Rb3PrF6 in P21/c, No. 14 / ML-r²SCAN shifted to the HSE06 gap / static electronic birefringence 0.0037
BaSrGeO4 in Pnma / ML-r²SCAN shifted to the HSE06 gap / static electronic birefringence 0.0255
Rb3InC12O12F18 in P-3 / ML-r²SCAN shifted to the HSE06 gap / static electronic birefringence 0.037
In2CuICl12 in P1, No. 1 / ML-r²SCAN+rVV10 shifted to the HSE06 gap / static electronic birefringence 0.27
C2H9CoNO7As2 in P-1, No. 2 / ML-r²SCAN+U+rVV10 shifted to the HSE06 gap / static electronic birefringence 0.041
Ti3Fe2SnO11 in Pmma, No. 51 / ML-r²SCAN+U shifted to the HSE06 gap / static electronic birefringence 0.137
Cs3Sc2AcTe6 in P-1 / ML-r²SCAN shifted to the HSE06 gap with spin–orbit coupling / static electronic birefringence 0.160
Ca2K3AsO6 in C2/m / ML-r²SCAN shifted to the HSE06 gap / static electronic birefringence 0.0180
Rb2CdPdCl6 in I4/mmm / ML-r²SCAN+rVV10 shifted to the HSE06 gap / static electronic birefringence 0.217
Sr4BaO5 in I4/m, No. 87 / ML-r²SCAN shifted to the HSE06 gap / static electronic birefringence 0.0023
C14H17F3O4S in P-1, No. 2 / ML-r²SCAN+rVV10 shifted to the HSE06 gap / static electronic birefringence 0.187
RbWTaO6 in Ima2, No. 46 / ML-r²SCAN shifted to the HSE06 gap / static electronic birefringence 0.051
Ba3MnF8 in P63mc, No. 186 / ML-r²SCAN shifted to the HSE06 gap / static electronic birefringence 0.0044
Sr7Ga7F34 in P-1, No. 2 / ML-r²SCAN+U shifted to the HSE06 gap / static electronic birefringence 0.0214
NaPdAlO4 in I-4 / ML-r²SCAN shifted to the HSE06 gap / static electronic birefringence 0.229
CsKSr2Cl6 in R3, No. 146 / ML-r²SCAN+rVV10 shifted to the HSE06 gap / static electronic birefringence 0.0033
BaBeAlSbTe2 in Pnma / ML-r²SCAN+rVV10 shifted to the HSE06 gap / static electronic birefringence 0.149
Sb12H10Cl2ZnB2 in P-1, No. 2 / ML-r²SCAN+rVV10 shifted to the HSE06 gap / static electronic birefringence 0.39
In2ICl5 in P1, No. 1 / ML-r²SCAN+U+rVV10 shifted to the HSE06 gap / static electronic birefringence 0.115
CsTbSnBr6 in P312 / ML-r²SCAN+rVV10 shifted to the HSE06 gap / static electronic birefringence 0.047
C14H18N4 in Pc / ML-r²SCAN+rVV10 shifted to the HSE06 gap / static electronic birefringence 0.28
PuV4InNiO11 in P-31c / ML-r²SCAN+U shifted to the HSE06 gap / static electronic birefringence 0.203
K2Sr2NiHg2F12 in C2/c, No. 15 / ML-r²SCAN shifted to the HSE06 gap / static electronic birefringence 0.0240
Ca2CuZnO4 in P4/mmm, No. 123 / ML-r²SCAN shifted to the HSE06 gap / static electronic birefringence 0.34
Gd7RuS12 in R-3 / ML-r²SCAN+rVV10 shifted to the HSE06 gap / static electronic birefringence 0.087
K3TlPdF8 in C2/m, No. 12 / ML-r²SCAN shifted to the HSE06 gap / static electronic birefringence 0.043
Hf(CO3)2 in P-3 / ML-r²SCAN+rVV10 shifted to the HSE06 gap / static electronic birefringence 0.140
MgSc2HfO6 in R3, No. 146 / ML-r²SCAN shifted to the HSE06 gap / static electronic birefringence 0.054
La3Bi3SeS2O6 in P-1, No. 2 / ML-r²SCAN shifted to the HSE06 gap / static electronic birefringence 0.271
Li2BeSnSe4 in I-4 / ML-r²SCAN shifted to the HSE06 gap / static electronic birefringence 0.027
MnHCO3 in P21/c, No. 14 / ML-r²SCAN+U shifted to the HSE06 gap / static electronic birefringence 0.166
Li3InO3 in P-31c / ML-r²SCAN shifted to the HSE06 gap / static electronic birefringence 0.0272